Surrogate-model predictions for possibly hypothetical materials (not calculations):

ML-DFT (r2SCAN) run on K6ScTeIr2Se2S6 (space group P-1, No. 2), (301) surface plane, from the bulk band edges finished: IP = 3.90 eV
ML-r²SCAN+rVV10 run on Ga2As13P21PdSe2 (space group Pnma, No. 62), (102) surface plane, from the bulk band edges finished: IP = 5.25 eV
ML-r²SCAN+rVV10 run on Ba4SnSiS8 (space group Pmc21), (110) surface, from the bulk band edges finished: IP = 5.70 eV
ML-DFT (r2SCAN) run on Ba2PrHf3SbN2O9 (space group I-4m2), (001) surface, from the bulk band edges (remark: 4f levels left out) finished: IP = 3.85 eV
ML-DFT (r2SCAN) run on CaPbO2 (space group P4/mmm, No. 123), (112) surface plane, from the bulk band edges finished: IP = 3.58 eV
ML-hybrid DFT (HSE06) run on Pr2Si2O7 (space group C2/m), (31-1) surface, from the bulk band edges (remark: 4f levels left out) finished: IP = 7.09 eV
ML-DFT (r2SCAN) run on LiPS4 (space group R3m, No. 160), (01-12) surface plane, from the bulk band edges finished: IP = 6.12 eV
ML-hybrid DFT (HSE06) run on SrCa6O(PO4)4 (space group R-3m, No. 166), (01-12) surface plane, from the bulk band edges finished: IP = 5.77 eV
ML-DFT (r2SCAN) run on C18H14N4O3 (space group P-1, No. 2), (001) surface plane, from the bulk band edges finished: IP = 5.40 eV
ML-hybrid DFT (HSE06) run on KIn2VS4 (space group Ama2, No. 40), (010) surface plane, from the bulk band edges finished: IP = 5.00 eV
ML-DFT (r2SCAN) run on Ag2HgSiSe4 (space group Pmn2_1, No. 31), (230) surface plane, from the bulk band edges finished: IP = 5.41 eV
ML-DFT (r2SCAN) run on Mg2FeH6 (space group Fm-3m), (110) surface, from the bulk band edges finished: IP = 5.61 eV